# ML estimates (not simulated directly)

Q: What does ML-r2SCAN meta-GGA give for K8Nb3TePbS11 (I4/mmm, no. 139)?
A: The shear modulus μ is 12 GPa.

Q: What does ML-r2SCAN meta-GGA give for K5Au3Hf4O12 (P-62m, no. 189)?
A: The shear modulus μ is 42 GPa.

Q: What does ML-r2SCAN meta-GGA give for La2GeSi (Amm2)?
A: The shear modulus μ is 41 GPa.

Task: estimate the ML-r2SCAN meta-GGA result for Y2NiAu3Al4 (P-4m2).
Answer: shear modulus μ 36 GPa

Task: estimate the ML-r2SCAN meta-GGA result for Ca6La4Sb2Pd16Au (Pmm2).
Answer: shear modulus μ 28 GPa

Task: estimate the ML-r2SCAN meta-GGA result for Sc2Pd4AlSn (R-3m, no. 166).
Answer: shear modulus μ 39 GPa

Task: estimate the ML-r2SCAN meta-GGA result for PbGe3O8 (Immm, no. 71).
Answer: shear modulus μ 107 GPa

Q: What does ML-r2SCAN meta-GGA give for Zr20Al5As3P2 (P-4, no. 81)?
A: The shear modulus μ is 64 GPa.

Task: estimate the ML-r2SCAN+rVV10 result for Mn3Nb4Al4Cu2Te16 (I-42m, no. 121).
Answer: shear modulus μ 22 GPa

Q: What does ML-r2SCAN meta-GGA give for RuBiAsO (P4/nmm)?
A: The shear modulus μ is 34 GPa.

Task: estimate the ML-r2SCAN meta-GGA result for Dy2MgCd3Si3Ge3Au19 (P-4m2, no. 115).
Answer: shear modulus μ 24 GPa

Task: estimate the ML-r2SCAN meta-GGA result for Zr6Zn3Sb2As (P-62m, no. 189).
Answer: shear modulus μ 63 GPa